Predictions of a model fitted to DFT for materials that may not exist.

compound, space group, system, functional, remark, result
Y2AuGe6, P6/mmm, -, ML-r2SCAN, -, interband ε2 (0.5 eV) 80
Hf11Zn7Fe4Ni, I4/mmm, -, ML-r2SCAN, -, elastic constant (C44) 74.4 GPa
Ti8Pd3Ag, P4/mmm, -, ML-r2SCAN, -, interband ε2 (1.25 eV) 34.2
"non-crystalline Si:H (27 at.% H, density 1.923 g/cm³)", -, -, ML-r²SCAN with HSE06's shift, a learned potential made the glass; this method failed a lab check, refractive index at 633 nm 3.51
PAs3S6, P21/c, -, ML-r²SCAN+rVV10, -, distance to the next conduction band 0.00 eV
K2Na2VFe3O12, Fmmm, -, ML-r2SCAN, -, magnetisation 0.227 T
YTiVO6, P312, at 300 K, ML-r2SCAN, -, tunnelling percent of conductivity 24.2
ZrNb3BiSe, P4mm, -, ML-r2SCAN, -, states at Fermi level 0.598 per eV per atom
ZrAg2In7, I4/mmm, -, ML-r2SCAN, -, interband ε2 (5 eV) 4.21
Rb4CrSeO8, R-3m, -, ML-r2SCAN, -, predicted least direct gap with spin-orbit coupling 2.45 eV
RbUAlW2O11, C2/m, -, ML-r2SCAN, -, distance to the next valence band 0.047 eV
ordered Mg0.75Cd0.25Te, P-43m, "Li_{Cd}, in the growth that favours it most", ML-r²SCAN+rVV10 with HSE06 band edges, further charges may be stable, formation energy with Fermi level at valence band top (charge -1) 1.65 eV